Estimates, from a fitted model

# ML-estimated lattice thermal conductivity [W/mK]; ML-estimated thermal conductivity [W/(cm K)]; ML-estimated formation enthalpy [eV/atom]; ML-estimated bulk modulus [GPa]
Na7TaAs4 | 1.0 0.0138 -0.59 25.9
K3AlSb2 | 0.66 0.0112 -0.54 17.7
AsGe2Ru | 5.1 0.058 -0.29 132
Fe0.94Co0.06S2 | 20 0.093 -0.53 138
Ta0.729Ti0.081CoSb | 2.8 0.0327 -0.33 148
RuGe0.05Sb2Te0.95 | 1.6 0.0238 -0.29 78
Eu0.9016Nd0.0784Ru4Sb12.08 | 1.7 0.0202 -0.35 97
PbBi4Se7 | 1.1 0.0091 -0.33 44.8
HfTeS | 3.1 0.0313 -1.4 35.5
Ca3.35Nd0.5478Pr0.1122Bi3 | 1.2 0.0090 -1.0 41.2
Mg3AlP3 | 4.3 0.0369 -0.76 62
RhPdSn | 2.5 0.143 -0.52 170
Ta6MnI7Br6 | 1.4 0.0099 -0.72 23.9
K2Mg5Si3 | 2.1 0.0269 -0.23 35.9
MoCoSb | 5.1 0.071 -0.11 157
Ta2Ge0.95In0.05Rh3 | 3.5 0.070 -0.56 244
Cu2Ga0.08Ge0.92Se3 | 2.1 0.0157 -0.31 47.6
NbGaPt | 14 0.086 -0.63 177
LiMnP | 5.6 0.071 -0.72 49.0
Ca3AlSb3 | 1.4 0.0152 -0.9 41.2
SrCuGe | 3.4 0.205 -0.44 57
Nb0.774Re0.086CoSb | 3.2 0.0455 -0.33 146